# Predictions of a model fitted to DFT for known or invented materials (not first-principles results)

- ScMo$_{2}$SbO$_{9}$ (C2/c), Cl atom occupying an O lattice site: ML-HSE06 (remark: further charges may be stable) donor ionization energy (+/0) 1.6 eV
- tetragonal HgI$_{2}$ (001) with a cubic CaSe (100) overlayer: ML-r2SCAN+rVV10 shortest nearest-neighbor distance across the interface 3.4 Å
- LaAuMg4Si2 (P-6m2, hexagonal): ML-r2SCAN L* (CIELAB colour) 78
- Ag$_{4}$NiPt$_{5}$ (R$\bar{3}$m): ML-r2SCAN D(E$_{F}$) with spin-orbit interaction 0.52 per eV per atom
- SrNbVO$_{6}$ (Pnc2): ML-r2SCAN shifted to the HSE06 gap static index of refraction (electronic only) 2.1
- La$_{2}$Pd$_{3}$Ga$_{4}$Al (P$\bar{4}$m2): ML-r2SCAN resistivity scaling figure of merit ρλ for the best axis 11 ×10⁻¹⁶ Ω m²
- Sb2TeS6 (I222), at 300 K: ML-r2SCAN+rVV10 median MFP of heat-carrying phonons 12 nm
- Pd$_{2}$In$_{9}$ (P6/mmm): ML-r2SCAN+rVV10 calculated density 8.1 g/cm3